Surrogate-model predictions for known or invented materials (not first-principles results).

formula; symmetry; case; method; remark; result
Rh2ScSe; P-6m2; -; ML-r2SCAN+rVV10; -; bulk modulus B0 165 GPa
Ca6Ge2NCl; Fm-3m; -; ML-HSE; -; ε∞ 12.0
orthorhombic SiSeTe; Pnma; -; ML-r²SCAN; -; formation energy from the elements -0.25 eV atom⁻¹
Ru/α-Ga2O3(0001) interface; -; -; ML-r²SCAN; -; specific interfacial energy 2.79 J/m2
CdYO2Cl; P-1; Hf on Y's site, in the growth that favours it most; ML-r2SCAN with HSE06 band edges; further charges may be stable; E_form (EF at midgap) -0.69 eV
non-crystalline As32Ga7Si13Te48; -; -; ML-r2SCAN+D3; a learned potential made the glass; estimated electronic band gap ignoring tail states 1.17 eV
orthorhombic neodymium cadmium oxide Nd2CdO4; Pnma; -; ML-r²SCAN; -; average linear thermal expansion coefficient at 300 K 7.1 ppm/K
non-crystalline As21Ge68Ta11; -; -; ML-r2SCAN with HSE06's shift; "a learned potential made the glass; this method failed a lab check"; estimated Eg (Tauc) 0.81 eV
AgVF6; R-3; V vacancy, in the growth that favours it most; ML-r2SCAN with HSE06 band edges; further charges may be stable; E_form (EF at midgap) 4.74 eV
hexagonal ordered Zr0.5Ti0.5Ni3; P63/mmc; (10-10) surface plane; ML-RPBE; -; DFT (RPBE) adsorption energy for C* 1.91 eV
P63/mmc Ta2GaC(0001) deposited on F-43m SiGe(110); -; -; ML-r2SCAN+rVV10 with HSE06 band edges; this method failed a lab check; barrier height ΦBn 0.57 eV
cubic intermetallic NaSrHgBi; F-43m; -; ML-r2SCAN+rVV10; -; modulus of elasticity in shear 20.0 GPa
cubic yttrium ruthenium sulfide Y4RuS3; Pm-3m; -; ML-r2SCAN+rVV10; -; modulus of elasticity in shear 50 GPa
triclinic intermetallic Fe3AgRh3Au; P-1; (-122) surface plane; ML-RPBE; -; adsorption energy of CH3 calculated with the RPBE functional 0.81 eV
Fm-3m NdSe(100)/Fm-3m ZrO2(110) interface; -; -; ML-r2SCAN+rVV10; this method failed a lab check; separation work 1.17 J/m2
orthorhombic tantalum rhenium boride TaReB; Cmcm; (100) surface plane; ML-r²SCAN; -; surface energy σ 3.53 J/m2
rhombohedral InAlPtIrHf2Li2; R3m; -; ML-HSE; -; estimated E_gap 1.42 eV
Fm-3m MgS(100)/Pm-3m SrTiO3(110) interface; -; -; ML-r2SCAN+rVV10 with HSE06 band edges; -; VBO (MgS − SrTiO3) 1.74 eV
triclinic potassium gold tin sulfide K2Au2SnS4; P-1; P_S center; ML-HSE; further charges may be stable; E(+1/0) - E_VBM 0.53 eV
tetragonal barium palladium fluoride Ba2PdF6; I4/mmm; -; ML-r2SCAN+U; -; hole mass 11.5 m0
β-Al1.5In0.25Ga0.25O3/β-Ga0.75Al1.25O3 (substrate: β-Al0.75Ga1.25O3(010)); -; -; an ML model of a dielectric-dependent hybrid with spin–orbit coupling; this method failed a lab check; VBO (β-Al1.5In0.25Ga0.25O3 − β-Al1.25Ga0.75O3) -0.13 eV
monoclinic zirconium molybdenum oxide Zr2MoO6; C2/c; -; ML-r2SCAN+U+rVV10; -; modulus of elasticity in shear 97 GPa
rhombohedral elemental bismuth; R-3m; dilute Ti impurity; ML-r2SCAN+rVV10; -; E_sol relative to the pure solute element 1.36 eV
monoclinic CBi2; P2/m; -; ML-r2SCAN, quasi-harmonic to first order; -; mean linear thermal expansion coefficient at 300 K from r2SCAN 14.0 ppm/K
triclinic Si2Sn4P3Se9; P1; (-111) surface plane, from the bulk band edges; ML-HSE; -; IP 5.36 eV
NiMo gate electrode on a-Al2O3; -; -; ML-r²SCAN; a learned potential made the glass; W_sep (unrelaxed) 1.81 J/m2
Mg2GeO4; Fd-3m; N on O's site; ML-r2SCAN with HSE06 band edges; further charges may be stable; E(0/−1) - E_VBM 3.19 eV
LaSI; P42/m; at 300 K; ML-r2SCAN+rVV10; -; κL (isotopically pure) 1.49 W m-1 K-1
tetragonal rubidium cerium yttrium selenide RbCeYSe4; P4/nbm; -; ML-r²SCAN; -; estimated E_gap 0.77 eV
F-43m AlSb(110)/Pm-3m YbIn(100) interface; -; -; ML-r2SCAN+rVV10; this method failed a lab check; separation work 1.72 J/m2
Ag8GeS6; Pna21; N on S's site; ML-r2SCAN with HSE06 band edges; further charges may be stable; E(+1/0) - E_VBM 0.15 eV
amorphous Ga32Sb12Te56; -; -; ML-r2SCAN+rVV10; a learned potential made the glass; mass density 5.48 g/cc